| Crystal | Symmetry | Case | Method | Result |
|---|---|---|---|---|
| Sc3Cr6B8S4 | P-3 | - | ML-DFT (r2SCAN) | N(E$_F$) including spin-orbit coupling 0.243 per eV per atom |
| La$_2$ZrNi$_4$Ga$_3$ | P$\bar{4}$m2 | - | ML-DFT (r2SCAN) | √⟨v_F²⟩ 2.92 ×10⁵ m/s |
| V$_4$ZnHg$_3$S$_{14}$ | P6$_3$/mcm | for T = 300 K | ML-DFT (r2SCAN) | constant-volume volumetric heat capacity ρc_v 1.68 MJ/(m³ K) |
| NaInCaO$_3$ | P2$_1$/m | - | ML-r2SCAN shifted to the HSE06 gap | birefringence (λ = 589 nm) 0.051 |
| Zr$_4$Pt | Cc | - | ML-DFT (r2SCAN) | reflectivity at 633 nm 60.9 % |
| ScCuAl | Imma | - | ML-DFT (r2SCAN) | smallest eigenvalue of the unscreened plasma frequency tensor 4.31 eV |
| Na$_3$TeF | Pm$\bar{3}$m | - | ML-r2SCAN shifted to the HSE06 gap+SOC | direct absorption onset at α = 10 μm⁻¹ 4.06 eV |
| Al$_4$(As$_2$S$_6$)$_3$ | C2 | for T = 300 K | ML-r2SCAN+rVV10 | lattice contribution to the thermal diffusivity 2.18 mm²/s |
| Mn$_4$Pd$_3$Au | R$\bar{3}$m | - | ML-DFT (r2SCAN) | elastic anisotropy index Aᵁ 1.81 |
| Bi$_4$O$_3$S$_3$ | R3m | - | ML-r2SCAN+rVV10 | E$_{CB2}$ − E$_{CB1}$ 0.44 eV |
| Sr2SbIr3Sn4 | P-4m2 | - | ML-DFT (r2SCAN) | reflectivity at 550 nm 52.6 % |
| ZrCuAs$_2$ | P4/nmm | - | ML-DFT (r2SCAN) | best-axis ρλ 13.3 ×10⁻¹⁶ Ω m² |
| Sr$_2$Au$_6$Ga$_3$ | P$\bar{6}$2m | - | ML-DFT (r2SCAN) | atomization energy per atom with SOC 3.59 eV atom⁻¹ |
| Ba$_8$CoAs$_5$ | I$\bar{4}$ | - | ML-r2SCAN+rVV10 | m$_e$* (∥ ab) 6.0 m_0 |
| AgZn$_2$AlS$_4$ | I$\bar{4}$2m | - | ML-DFT (r2SCAN) | ω$_{LO}$,max 469 1/cm |
| KHfTeO6 | C2/c | - | ML-DFT (r2SCAN) | average volume per atom 16.5 A^3/atom |